A fitted model's guesses for possibly hypothetical materials.

SrHfO3/Sr0.5Ca0.5HfO3 on YScO3(001) / an ML model of a dielectric-dependent hybrid + spin-orbit coupling (remark: this method failed a lab check) / electron barrier from the first layer into the second: 0.15 eV
In₀.₁₂₅Ga₀.₈₇₅As₀.₆₈₇₅P₀.₃₁₂₅/In₀.₆₈₇₅Al₀.₃₁₂₅As₀.₀₆₂₅P₀.₉₃₇₅ heterojunction grown on In₀.₈₇₅Al₀.₁₂₅P(001) / ML-HSE06 + spin-orbit coupling (remark: this method failed a lab check) / electron barrier from the first layer into the second: 0.38 eV